Throughout this document, values are a machine-learned model's estimates of what the named functional would produce, not calculations or measurements. Some random noise has been added.

The short answer is that the estimated r2SCAN+rVV10 relaxed separation work for CuAl2-type Ni₂B(101) coated with Rh(111), with a sheet density of 3.9e14 zirconium atoms per cm² at the boundary (remark: this method has passed no lab check, and failed one on pairs that react) is about 4.10 J/m².
When Ta(110) in contact with rock salt-type TiN(001) across an interface containing 5.6 atoms of oxygen per square nanometre (remark: this method has passed no lab check, and failed one on pairs that react) is treated with estimated r2SCAN+rVV10, the work of separation (relaxed separated slabs minus the joined interface, per unit area, with the impurity on its preferred side) is about 1.8 J/m².
Modelling wolframite-type InTaO₄(010) coated with Ag(111), with boron impurities at 8.7e14 cm⁻² at the boundary (remark: this method failed a lab check: a work of adhesion's change between two substrates) with estimated r2SCAN+rVV10, one finds that the relaxed work of adhesion is 1.2 J/m².
Estimated DFT-r2SCAN predicts the separation energy per unit area (after relaxation, impurity kept on the side that minimizes the energy) for Pd-terminated delafossite-type PdCoO₂(0001) coated with TiAl(101), with chlorine impurities at 8.8e14 cm⁻² at the boundary (remark: not checked against measurements) to be 0.8 J/m².
For a system consisting of Cu(111) on TiO₂(110) (rutile type) with 0.14 ML of sulfur between them (remark: not checked against measurements), the estimated DFT-r2SCAN relaxed work of adhesion is 0.7 J/m².
For the Nb(110)/HfO₂(-111) (baddeleyite type) interface after the addition of 3.4 carbon atoms per square nanometre (remark: not checked against measurements), the relaxed work of separation (cost per unit area of detaching the film, with the impurity on the more favourable face) expected from estimated DFT-r2SCAN is about 1.7 J/m².
The value we adopt for the estimated r2SCAN+rVV10 interfacial work of separation of the AgMg(110)/Mg-terminated aluminium diboride-type MgB₂(0001) interface with 4.5 atoms/nm² of nitrogen (remark: this method has passed no lab check, and failed one on pairs that react) is 2.8 J/m².
Estimated interfacial work of separation for the Cu(111)/MoSi-terminated A15-type Mo₃Si(001) boundary decorated with phosphorus at a coverage of 0.41 ML (remark: this method has passed no lab check, and failed one on pairs that react) (estimated r2SCAN+rVV10): 2.4 J/m².
System: TiN(001) bonded to Ti-terminated aluminium diboride-type TiB₂(0001) with a sheet density of 1.2e15 sulfur atoms per cm² in between (remark: this method has passed no lab check, and failed one on pairs that react); functional: estimated r2SCAN+rVV10; work of separation after relaxation: about 1.3 J/m².
The table lists the estimated DFT-r2SCAN work of separation (relaxed separated slabs minus the joined interface, per unit area, with the impurity on its preferred side) for a layer of Os(0001) on a substrate of ZrO2-terminated cubic perovskite-type BaZrO₃(001) with 6.6e14 silicon atoms per square centimetre sandwiched between them (remark: not checked against measurements) as 1.0 J/m².
Here the relaxed work of adhesion for an interface holding 12.6 atoms of chlorine per square nanometre between Ir(111) and β-YF3-type YF₃(111) (remark: this method failed a lab check: a work of adhesion's change between two substrates) is given by estimated r2SCAN+rVV10 as 0.6 J/m².
Method: estimated r2SCAN+rVV10; property: relaxed interfacial work of separation; structure: an interface holding 3.7 atoms of silicon per square nanometre between Au(001) and FeSi-type CoSi(110) (remark: this method has passed no lab check, and failed one on pairs that react); value: 2.48 J/m².
